Formula  Symmetry  System  Method  Remark  Result
BaLaAuTeSe2  Cmcm  K on the Ba site (KBa)  ML-r2SCAN+rVV10 with HSE06 band edges  further charges may be stable  (0/−) charge transition level above the VBM 0.0 eV
mercury tantalum fluoride HgTa2F12  P-1  -  ML-r2SCAN+U+rVV10 and HSE06  -  static relative permittivity 7
Li2Y2MgHfSc3N8  P3m1  -  ML-PBEsol  -  room-temperature resistivity 52 μΩ cm
intermetallic Ga3AgPd3Au2  P21212  -  ML-PBEsol+SOC  -  room-temperature resistivity 16 μΩ cm
Ca5Ag3Ge2P9  R3c  -  ML-r2SCAN+rVV10  -  heat of formation -0.7 eV per atom
GaN covered by a-B0.8Dy0.2O1.5  -  -  ML-r2SCAN with hybrid band edges  a learned potential made the glass; this method failed a lab check; 4f levels left out  conduction band discontinuity (insulator relative to the semiconductor) 3.8 eV
Ag(110) on Ba2HfS4(001)  -  -  ML-r2SCAN+rVV10  this method failed a lab check  W_sep 0.9 J/m2
(31-2)-oriented intermetallic TcPd6Ga surface  C2/m  -  ML-RPBE  -  RPBE adsorption energy of OH -0.2 eV
Sm/AlN(000-1) stack  -  -  ML-r2SCAN with HSE06 band edges  this method failed a lab check; 4f levels left out  electron barrier height 2.3 eV
ZrO2(001) (tetragonal zirconia structure) with a Ti(0001) overlayer  -  -  ML-r2SCAN+rVV10  this method failed a lab check  W_sep 3.1 J/m2
amorphous Ta45Co31Hf24 oxide  -  -  ML-r2SCAN+rVV10  a learned potential made the glass  Young modulus 106 GPa
Sc5SiS5  C2/m  (001) surface  ML-r2SCAN  -  surface energy γ 0.8 J/m2